Estimates, from a fitted model

# ML-estimated melting point [K]; ML-estimated highest optical phonon frequency [cm-1]; ML-estimated bulk modulus [GPa]; ML-estimated heat of formation [eV/atom]; ML-estimated linear coefficient of thermal expansion [10⁻⁶/K]
ZrTm$_3$Pt$_3$Ba$_3$: 1400, 175, 45.6, -0.80, 13.9
SnCr$_2$Se$_4$: 1300, 275, 57, -0.61, 10.6
LiCuN: 1100, 780, 84, -0.17, 19.0
K$_2$Ge$_5$MgO$_{12}$: 1400, 957, 83, -2.2, 9.5
SCo$_2$Cu$_9$: 1100, 307, 137, -0.02, 15.8
PrGeAu: 1600, 192, 89, -0.9, 13.9
Rb2Sn2SF12: 650, 746, 18.1, -2.6, 29.2
Eu26Ni8In9: 920, 152, 30.6, -0.41, 21.4
Rh2CoAs: 1400, 255, 200, -0.34, 13.0
Sc$_2$La$_2$SiO$_8$: 2200, 905, 148, -3.8, 8.0
GdGa$_2$Ni: 1400, 246, 90, -0.67, 13.9
hexagonal yttrium dichloride [P6$_3$/mmc, no. 194]: 1000, 295, 26.2, -2.3, 21.7
Hf$_2$Er: 2100, 145, 78, -0.10, 8.2
Ag$_2$KAs: 970, 224, 32.5, -0.23, 29.4
CdK$_9$SiP$_5$: 990, 484, 22.3, -0.54, 28.8
CaO$_3$W: 2000, 729, 179, -2.6, 9.0